| formula | symmetry | system | functional | result |
|---|---|---|---|---|
| LaZnB5O10 | P21/c | - | ML-r2SCAN | formation energy per atom -2.7 eV/atom |
| ordered Sr0.75Ca0.25Sn2 | R32 | (01-12) face | ML-r2SCAN | surface formation energy 0.5 J m⁻² |